ML estimates for known or invented materials (not simulated directly).

compound & symmetry & system & functional & remark & result \\
\hline
Ge(SO$_{3}$)$_{2}$ & P2$_{1}$/c, No. 14 & substitutional Cl impurity at the O site (Cl$_{\mathrm{O}}$), in the growth that favours it most & ML-r²SCAN with HSE06 band edges & further charges may be stable & defect formation energy at mid-gap 2.43 eV \\
BaLuYTiO6 & #7 & - & ML-HSE06 & - & ε$_{∞}$ 4.35 \\
HfNiPtBe$_{3}$ & P2$_{1}$3, No. 198 & (110) surface & ML-r²SCAN+rVV10 & - & E$_{vac}$ − E$_{F}$ 4.35 eV \\
SrLaAg$_{4}$ & Cmmm, No. 65 & - & ML-r2SCAN & - & formation energy from the elements -0.23 eV per atom \\
ordered AgIn$_{0.5}$Al$_{0.5}$O$_{2}$ & C2/m, No. 12 & - & ML-r2SCAN & - & m$_{e}$* 0.42 m₀ \\
Fr$_{2}$Tl$_{2}$VCrO$_{8}$ & Immm, No. 71 & - & ML-HSE06 & - & estimated band gap E$_{g}$ 1.78 eV \\
monolayer GaS on ZrN(100) & - & - & ML-r²SCAN+rVV10 & - & unrelaxed work of separation W$_{sep}$ 1.45 J m-2 \\
SrGeO$_{3}$/PbTiO$_{3}$ interface (substrate: GdScO$_{3}$(001)) & - & - & an ML model of a dielectric-dependent hybrid + spin-orbit coupling & this method failed a lab check & valence band offset ΔE$_{v}$ (positive if lower in PbTiO$_{3}$) -1.02 eV \\
PtTe$_{2}$ contact to TiS$_{3}$ monolayer & - & - & ML-r²SCAN+rVV10 with HSE06 band edges & this method failed a lab check & Φ$_{Bn}$ 0.27 eV \\
IrSi on α-Ga2O3(11-20) & - & - & ML-r²SCAN with HSE06 band edges & this method failed a lab check & Φ$_{Bn}$ 0.53 eV \\
Al2Ge5O13 & P2/m & at 300 K & ML-r2SCAN & - & k$_{L}$ (no isotope scattering) 27.1 W m⁻¹ K⁻¹ \\
Mg$_{4}$Zn$_{7}$O$_{11}$ & R$\bar{3}$m, No. 166 & neutral O vacancy (V$_{\mathrm{O}}$), O-rich & ML-r2SCAN & - & ΔE$_{f}$ 4.78 eV \\
Sc$_{5}$In$_{2}$Bi$_{3}$S$_{15}$ & P2$_{1}$, No. 4 & temperature: 300 & ML-r²SCAN+rVV10 & - & average lattice thermal conductivity κ$_{L}$ at 300 K without isotope scattering (Boltzmann transport equation, r2SCAN) 1.19 W m⁻¹ K⁻¹ \\
Sr5As2S2 & Pnma & - & ML-HSE06 & - & estimated band gap E$_{g}$ 1.66 eV \\
Tb$_{4}$Y$_{9}$Al$_{15}$Cu & Cmcm, No. 63 & - & ML-r2SCAN & - & Drude plasma frequency 1.94 eV \\
Y$_{4}$Al$_{6}$Ge$_{4}$P$_{3}$Pd$_{2}$N & C2, No. 5 & - & ML-r2SCAN & - & formation energy from the elements -0.88 eV per atom \\
glassy zinc tantalum tungsten oxide (Ta/(Zn+Ta+W) = 0.22, W/(Zn+Ta+W) = 0.11) & - & - & ML-r²SCAN+rVV10 & a learned potential made the glass & elastic modulus (E) 80 GPa \\
BPON2 & P21 & (001) surface & ML-r²SCAN+rVV10 & - & ionisation energy 7.72 eV \\
PtSi$_{15}$O$_{32}$ & C2/m, No. 12 & - & ML-r2SCAN & - & estimated band gap E$_{g}$ 3.43 eV \\
Sr$_{0.5}$Ba$_{0.5}$TiO$_{3}$/CaTi$_{0.25}$Zr$_{0.75}$O$_{3}$ interface (substrate: PbSnO$_{3}$(001)) & - & - & an ML model of a dielectric-dependent hybrid + spin-orbit coupling & this method failed a lab check & valence band offset ΔE$_{v}$ (positive if lower in CaZr$_{0.75}$Ti$_{0.25}$O$_{3}$) 0.71 eV \\
MgSr$_{2}$Ni$_{9}$ & R$\bar{3}$m, No. 166 & - & ML-r2SCAN & - & estimated band gap E$_{g}$ 0.00 eV \\
YScAu & Pnma & (100) surface & ML-r2SCAN & - & surface energy γ 1.36 J m-2 \\
a-Hf$_{0.56}$Al$_{0.44}$O$_{x}$N$_{y}$ (N/(N+O) = 0.11) & - & - & ML-r²SCAN+rVV10 & a learned potential made the glass & density 7.32 g cm⁻³ \\
CaCdTe$_{2}$ & P4/mmm, No. 123 & - & ML-r²SCAN0 & - & static dielectric constant 24.6 \\